# Neural-network predictions for real and hypothetical materials (not calculations)

With ML-r2SCAN+rVV10, we obtain for amorphous As34Ge16Si7Te43 (remark: a learned potential made the glass) a ρ of 5.0 g/cm^3. With ML-r2SCAN+rVV10, we obtain for amorphous Zr37As33Se30 (remark: a learned potential made the glass) a ρ of 5.6 g/cm^3. Calculations on a-Si₀.₆₁Al₀.₃₅B₀.₀₄Ox with ML-r2SCAN+rVV10 (remark: a learned potential made the glass) yield a ρ of 2.4 g/cm^3. Calculations on Co–Fe–B metallic glass (37 at.% Co, 31 at.% Fe and 32 at.% B) with ML-DFT (r2SCAN) (remark: a learned potential made the glass) yield a ρ of 7.6 g/cm^3. Calculations on a-Nb₀.₃₉Zr₀.₃₃La₀.₂₈Ox with ML-r2SCAN+rVV10 (remark: a learned potential made the glass) yield a ρ of 5.4 g/cm^3. Calculations on a-Si₀.₆₈B₀.₂₃Zr₀.₀₉Ox with ML-r2SCAN+rVV10 (remark: a learned potential made the glass) yield a ρ of 2.4 g/cm^3. With ML-r2SCAN+rVV10, we obtain for a-In–Te–S (41 at.% In, 34 at.% Te and 25 at.% S) (remark: a learned potential made the glass) a ρ of 5.3 g/cm^3. Calculations on a-Lu-Si-Al-O-N (cation ratio Lu:Si:Al = 60:35:5, N/(N+O) = 0.25) with ML-r2SCAN+rVV10 (remark: a learned potential made the glass) yield a ρ of 7.0 g/cm^3. With ML-DFT (r2SCAN), we obtain for amorphous Fe63P27Hf10 (remark: a learned potential made the glass) a ρ of 8.0 g/cm^3. With ML-r2SCAN+rVV10, we obtain for a-Si-B-O-N (cation ratio Si:B = 52:48, N/(N+O) = 0.1) (remark: a learned potential made the glass) a ρ of 2.1 g/cm^3. Calculations on a-Nb–Sb–Te (34 at.% Nb, 19 at.% Sb and 47 at.% Te) with ML-r2SCAN+rVV10 (remark: a learned potential made the glass) yield a ρ of 6.2 g/cm^3. With ML-r2SCAN+rVV10, we obtain for a-Al–Te–Se (14 at.% Al, 66 at.% Te and 20 at.% Se) (remark: a learned potential made the glass) a ρ of 5.2 g/cm^3.